According to ML-r2SCAN shifted to the HSE06 gap, sodium perrhenate (NaReO4) [I4_1/a] has an Abbe's number of 28.
According to ML-r2SCAN, Ba2CuO3 [Immm] has a phonon contribution to the Helmholtz free energy (T = 100 K) of 39 meV/atom.
According to ML-r2SCAN+rVV10, In2TeS2 [I41md] (at 300 K) has a heat-capacity-weighted anharmonic phonon linewidth as a percentage of frequency of 1.9.
According to ML-r2SCAN, Ag2CdSiSe4 [P-42m] has a theoretical density of 5.4 g cm⁻³.